glassy Ge30Si20Te50 (at.%) by ML-DFT-r2SCAN (remark: a learned potential made the glass) => static k value 19.2
glassy (B2O3)0.423(SiO2)0.369(Y2O3)0.115(ZnO)0.092 by ML-DFT-r2SCAN (remark: a learned potential made the glass) => static k value 6.26